A fitted model's guesses for real and hypothetical materials:

With ML-DFT-r2SCAN, we obtain for the ErS/Cd2SeTe (110) interface an interface energy per unit area of -0.21 J/m^2.

Calculations on the CuAl2/In2AsP (001) interface with ML-DFT-r2SCAN yield an interface energy per unit area of 0.69 J/m^2.

With ML-DFT-r2SCAN, we obtain for the Y3Ge5/ZnS (110) interface an interface energy per unit area of -0.67 J/m^2.

Calculations on the Nb6C5/Si (001) interface, with Y segregated at the interface with ML-DFT-r2SCAN yield an interface energy per unit area of 0.81 J/m^2.

Calculations on WIr on CdSe(0001) with ML-DFT-r2SCAN yield an interface energy per unit area of 1.46 J/m^2.

Calculations on Zr3Au on Si(111) with ML-DFT-r2SCAN yield an interface energy per unit area of -0.53 J/m^2.

With ML-DFT-r2SCAN, we obtain for the Gd/BP (001) interface an interface energy per unit area of -1.32 J/m^2.

Calculations on the Gd3Si5/AlGaAs2 (110) interface with ML-DFT-r2SCAN yield an interface energy per unit area of -0.06 J/m^2.

Calculations on the Cr/Si (001) interface, with Pt segregated at the interface with ML-DFT-r2SCAN yield an interface energy per unit area of 0.72 J/m^2.

Calculations on Y5Sn3 on β-Ga2O3(100) with ML-DFT-r2SCAN yield an interface energy per unit area of -4.25 J/m^2.

Calculations on the Ru2P/GaN (10-10) interface with ML-DFT-r2SCAN yield an interface energy per unit area of 1.65 J/m^2.

With ML-DFT-r2SCAN, we obtain for the ScCo/diamond (001) interface an interface energy per unit area of 3.01 J/m^2.

Calculations on the PtBi/ZnO (0001) interface with ML-DFT-r2SCAN yield an interface energy per unit area of 1.07 J/m^2.

With ML-DFT-r2SCAN, we obtain for the TiGe2/InP (110) interface an interface energy per unit area of 0.91 J/m^2.

Calculations on the VPt2/Ge (001) interface with ML-DFT-r2SCAN yield an interface energy per unit area of 0.50 J/m^2.

With ML-DFT-r2SCAN, we obtain for the Mg5Ga2/InP (110) interface an interface energy per unit area of 0.05 J/m^2.

Calculations on the Gd3Si5/c-BN (110) interface with ML-DFT-r2SCAN yield an interface energy per unit area of 2.78 J/m^2.

With ML-DFT-r2SCAN, we obtain for Ta5B6 on 3C-SiC(110) an interface energy per unit area of 2.63 J/m^2.

With ML-DFT-r2SCAN, we obtain for the ZrPd3/c-BN (001) interface an interface energy per unit area of 4.20 J/m^2.

Calculations on the W/ZnO (0001) interface with ML-DFT-r2SCAN yield an interface energy per unit area of -0.11 J/m^2.

Calculations on Sc3CoC4 on Ge(110) with ML-DFT-r2SCAN yield an interface energy per unit area of 0.11 J/m^2.

Calculations on NbCr2 on CdTe(001) with ML-DFT-r2SCAN yield an interface energy per unit area of 0.95 J/m^2.

Calculations on the RuSb/ZnTe (110) interface with ML-DFT-r2SCAN yield an interface energy per unit area of 0.80 J/m^2.

Calculations on the HfGa3/ZnSe (001) interface with ML-DFT-r2SCAN yield an interface energy per unit area of 0.55 J/m^2.